# Learned estimates of DFT results for possibly hypothetical materials

Mo3Ta/a-HfSiO4 interface, with 2 interfacial O atoms per nm² / ML-r2SCAN meta-GGA (remark: a learned potential made the glass; this method failed a lab check) / eWF: 4.27 eV
hexagonal SrCaAu4(11-22) (P-6m2, #187) / ML-r2SCAN meta-GGA / electron work function: 3.26 eV